{"formula": "RhTe2/Si(110) metal-semiconductor junction, with interfacial La", "xc": "ML-r2SCAN with HSE06 band edges", "remark": "this method failed a lab check", "electron Schottky barrier [eV]": 0.50}
{"formula": "Ta4Nb9Zn2P3O42", "sg": "P21/c", "xc": "ML-r²SCAN", "r2SCAN-BTE orientationally averaged lattice thermal conductivity at 300 K in the isotopically pure limit [W/(m K)]": 2.26}
{"formula": "rhombohedral La2Ru3Si", "sg": "R3", "xc": "ML-HSE06", "predicted energy band gap [eV]": 0.00}
{"formula": "Mg4InPSe4", "sg": "I4/mmm", "xc": "ML-r2SCAN+rVV10", "heat of formation [eV atom⁻¹]": -1.18}
{"formula": "Fm-3m NbC(100) on P63/mmc WSe2(0001)", "xc": "ML-r2SCAN+rVV10 with HSE06 band edges", "remark": "this method failed a lab check", "electron Schottky barrier [eV]": 0.30}
{"formula": "AlAs0.3125Sb0.6875/In0.875Al0.125As0.75Sb0.25 on GaSb(001)", "xc": "ML-HSE06 + SOC", "remark": "this method failed a lab check", "valence band offset of the first layer with respect to the second layer [eV]": -0.09}
{"formula": "glassy Fe56Co33Zr11", "xc": "ML-r²SCAN", "remark": "a learned potential made the glass; the modulus is about 15% above a fully relaxed glass's", "E [GPa]": 141}
{"formula": "rhombohedral ordered ScAl1.5In4.5RhO12", "sg": "R-3", "xc": "ML-r2SCAN+rVV10, averaged at 300 K", "direction-averaged hole mass [mₑ]": 7.0}
{"formula": "tetragonal Ni2MgSiTe4", "sg": "I-42m", "case": "Ni vacancy migration, ion charge: 1, path: the easiest", "xc": "ML-r2SCAN+rVV10 on a learned potential's paths", "barrier height for migration [eV]": 1.16}
{"formula": "tetragonal Y3Ti6Cu6Ni6C5", "sg": "I4/mmm", "xc": "ML-GGA-PBEsol", "heat of formation [eV atom⁻¹]": -0.43}
{"formula": "cubic platinum monosilicide (PtSi)", "sg": "Pm-3m", "case": "(210) slab", "xc": "ML-r²SCAN", "electron work function [eV]": 4.77}
{"formula": "Mg2PN3", "sg": "C2/m", "case": "(131) surface", "xc": "ML-r²SCAN", "VBM depth below vacuum [eV]": 4.53}